Machine-learning estimates, not calculations

| Crystal | Symmetry | Case | Functional | Result |
|---|---|---|---|---|
| In2O3 | Ia-3 | H_int in the +1 charge state, bixbyite | ML-predicted r2SCAN | migration barrier 0.84 eV |
| GeO2 | P3121 | B in interstitial configuration in the 0 charge state, α-quartz | ML-estimated r2SCAN | migration barrier 1.99 eV |
| TiO2 | I41/amd | interstitial Mo diffusion, anatase, charge +3 | ML-estimated r2SCAN | hopping barrier for long-range diffusion 1.48 eV |
| Pt | - | Co on the Pt site paired with a Pt vacancy, fcc | estimated r2SCAN | hopping barrier for long-range diffusion 1.27 eV |
| 4H-SiC | - | N(i)(-3) | ML-predicted HSE06 | migration barrier 2.58 eV |
| AlAs | F-43m | vacancy-mediated Br diffusion, zinc-blende, on As's site, paired with a vacancy of As, charge -1 | surrogate HSE06 | migration barrier 2.86 eV |
| θ-Al2O3 | - | substitutional As on the O sublattice diffusing with a O vacancy in the +1 charge state | ML-HSE06 | activation energy for migration 2.85 eV |
| HfO2 | - | Cd substituting Hf and migrating via a Hf vacancy, q = -6, monoclinic | estimated r2SCAN | migration barrier 2.36 eV |
| Ga2O3 | C2/m | H atom at an interstitial site in charge state -1, β-phase | estimated HSE06 | hopping barrier for long-range diffusion 1.04 eV |
| C | Fd-3m | -2 state of As_C + V_C complex, diamond-cubic | ML-r2SCAN | migration barrier 7.22 eV |
| rhombohedral LiTaO3 | - | Co atom at an interstitial site with charge +1 | ML-predicted r2SCAN | migration barrier 1.43 eV |
| GaSb | - | Hf(i)(+2), zinc-blende | estimated HSE06 | kinetic barrier to long-range diffusion 1.65 eV |
| BeO | - | Sr_Be-V_Be pair in charge state -2, wurtzite | surrogate HSE06 | energy barrier for diffusion (excluding formation) 2.35 eV |
| ZnTe | - | diffusing Sb interstitials with charge +3, zinc-blende | ML-estimated r2SCAN | migration energy 1.16 eV |
| zinc-blende ZnS | - | vacancy-mediated Al_Zn (V_Zn partner) in the -1 charge state | ML-estimated r2SCAN | migration barrier 1.63 eV |
| wurtzite AlN | - | Re atom at an interstitial site carrying total charge +1 | ML-r2SCAN | migration barrier 2.19 eV |
| SiO2 | P3221 | substitutional I on the O sublattice diffusing with a O vacancy carrying total charge +1, α-quartz | surrogate HSE06 | migration barrier 4.87 eV |
| Ge | Fd-3m | Co atom at an interstitial site in the 0 charge state, diamond-cubic | ML-estimated r2SCAN | hopping barrier for long-range diffusion 0.12 eV |
| Si3N4 | P63/m | migration of interstitial Mn, β-phase, charge +1 | ML-predicted r2SCAN | rate-limiting migration barrier 0.2 eV |
| rhombohedral YOF | - | Fe interstitial in the +2 charge state | ML-r2SCAN | long-range migration barrier 2.08 eV |
| BN | P63/mmc | Cr migration by the interstitial mechanism, hexagonal, charge +2 | ML-r2SCAN | kinetic barrier to long-range diffusion 0.5 eV |
| TiSi2 | - | substitutional C on the Ti sublattice diffusing with a Ti vacancy, C54 | surrogate r2SCAN | kinetic barrier to long-range diffusion 3.48 eV |
| Y2O3 | - | vacancy-mediated Cu_Y (V_Y partner) with charge -4, bixbyite | estimated HSE06 | hopping barrier for long-range diffusion 2.32 eV |
| LaAlO3 | R-3c | Zr migration by the interstitial mechanism, rhombohedral, charge +4 | surrogate r2SCAN | activation energy for migration 2.31 eV |
| NiSi2 | Fm-3m | Ga hopping via vacancies, fluorite-type, on Ni's site, paired with a vacancy of Ni | estimated r2SCAN | diffusion barrier 3.45 eV |
| SiGe | F-43m | migration of interstitial zirconium, ordered zinc-blende, charge +2 | ML-predicted r2SCAN | migration barrier 1.93 eV |
| MoS2 | - | Ru atom at an interstitial site in charge state 0, bulk 2H | surrogate r2SCAN | migration barrier 1.32 eV |
| SnO | - | diffusing H interstitials [-1], tetragonal | ML-predicted r2SCAN | kinetic barrier to long-range diffusion 0.61 eV |
| La2O3 | P-3m1 | 0 state of Pd atom at an interstitial site, hexagonal | estimated HSE06 | rate-limiting migration barrier 0.77 eV |
| zinc-blende GaP | - | Zr interstitial carrying total charge +4 | surrogate HSE06 | activation energy for migration 2.4 eV |
| WS2 | - | Sb interstitial carrying total charge +3, bulk 2H | ML-predicted r2SCAN | rate-limiting migration barrier 1.47 eV |